compound; space group; system; theory; remark; result
Ru2Ir3Be; P4/mmm; (001) surface; ML-r2SCAN meta-GGA; -; workfunction 4.8 eV
Tm₆ScAl₃Cu₃O₁₈; P1̄; -; ML-r2SCAN and HSE06; -; electronic contribution to the dielectric constant 4.0
palladium(111) on top of magnesium oxide (001); -; -; ML-r2SCAN+rVV10 with HSE06 band edges; -; Schottky barrier height for electrons 4.1 eV
hexaindium heptasulfide (In₆S₇); P2₁/m; substitutional F impurity at the S site, under the most favorable growth conditions for the defect; ML-r2SCAN with HSE06 band edges; further charges may be stable; ΔH_f (E_F = E_VBM + E_g/2) 0.6 eV
interface of silicon with Ga₀.₃₁₂₅Al₀.₆₈₇₅As, coherently strained to (001)-oriented GaAs; -; -; ML-HSE06 + SOC; this method failed a lab check; conduction band lineup (second layer measured from the first layer) 0.8 eV
La(111) on B2O3(01−11) (trigonal boria structure); -; -; ML-r2SCAN+rVV10; this method failed a lab check; separation work 0.9 J m⁻²
zinc(0001) on top of bixbyite-structured indium oxide (110); -; -; ML-r2SCAN+rVV10; this method failed a lab check; separation work 1.2 J m⁻²
silver(111) on top of cuprous oxide (111); -; -; ML-r2SCAN+rVV10 with HSE06 band edges; -; Schottky barrier height for electrons 1.0 eV
K₃AuSe₁₃; P2/c; -; ML-r2SCAN meta-GGA; -; high-frequency dielectric constant ε_∞ (r2SCAN) 7.3
C₈H₁₄CdO₁₂; P1̄; -; ML-r2SCAN+rVV10; -; effective mass of holes 8 m0
MgCo₂Al₃(AsO₄)₆; R3; -; ML-r2SCAN+U; -; effective mass of holes 11 m0
Ca5Cu4; P21/c; (100) surface; ML-DFT-LDA; -; workfunction 2.9 eV
CuAu(101) on top of calcium oxide (110); -; -; ML-r2SCAN+rVV10 with HSE06 band edges; -; Schottky barrier height for electrons 2.5 eV
EuPd₂Sn₂; P4/nmm; -; ML-r2SCAN meta-GGA; -; shear modulus μ 20 GPa
Y₂AgGa(100); P2₁/m; -; ML-r2SCAN meta-GGA; -; workfunction 3.1 eV
Ba3Ge2B6O16; P-1; B and Ge on each other's sites, charge: 0; ML-r2SCAN meta-GGA; -; formation energy of a pair of neighbouring anti-site defects 0.9 eV